Estimated by a model fitted to DFT

formula & symmetry & case & theory & result \\
\hline
α-Al2O3 & - & As_Al-Ti_Al complex & ML-estimated HSE06 & charge-conserving binding energy for As_Al(-2) + Ti_Al(0) → As_Al–Ti_Al(-2) 0.6 eV \\
HfO2 & Pca21 & migration of interstitial manganese, polar orthorhombic, charge +1 & ML-predicted r2SCAN & migration barrier 2.37 eV \\
zinc-blende GaSb & F-43m & substitutional Ga on the Sb sublattice next to a N atom occupying a Sb site & surrogate HSE06 & binding energy, neutral complex from neutral partners 0.24 eV \\
Cu2O & Pn-3m & Ge migration by the interstitial mechanism, cuprite, charge +2 & surrogate r2SCAN & activation energy for migration 0.61 eV \\